Estimates, from a fitted model

For each compound: ML-estimated thermal conductivity [W/(m K)]; ML-estimated Debye θ [kelvins]; ML-estimated Young's modulus [gigapascals]; ML-estimated isotropic shear modulus [GPa]
cubic Dy2 O7 Zr2 (Fd-3m) | 1.92 515 231 92
Be3 P6 Si2 Sn1 | 21.1 544 150 62
GeInSe3 | 1.47 188 43.7 16.9
Ca2 K1 O10 P3 | 1.65 455 72 29.3
cubic Cr1.6AgSn0.4S4 (Fd-3m) | 1.29 261 71 27.3
Se3 Tb2 | 1.36 239 86 34.3
Cd2 Si1 | 7.4 273 83 33.3
Ni2Ru | 61 479 294 109
Li2MnZn3F10 | 2.30 418 83 33.0
Cr2 Fe4 Na3 S10 | 2.02 289 53 20.5
triclinic Ge5 O12 Tl4 (P-1) | 1.96 236 50 19.4
Pd2 Se4 Sr1 | 1.26 205 47.4 18.0
orthorhombic Br1 O3 P1 Sr2 (Pnma) | 1.46 307 68 27.6
Sc5CrF4 | 3.96 449 120 47.2
K2 Pt1 Sb2 | 1.02 161 29.0 11.0
Bi1 Li1 O1 S1 | 1.42 245 69 27.4
In2 O4 Pd1 | 7.0 369 145 53
Cs1 Na5 Te3 | 1.21 176 23.8 9.5
BaIn2ReW6Cl21 | 1.00 148 21.9 8.6
As5 Ba1 Er3 Sn1 | 2.46 251 96 39.6
SrZr4P6O24 (R-3) | 3.25 490 103 44.3
Cs2 Mn1 O3 | 1.16 214 44.8 17.0
Mn3 O6 Si2 | 3.07 524 129 52
Br11 In2 Li2 Ru1 | 0.80 140 19.0 7.4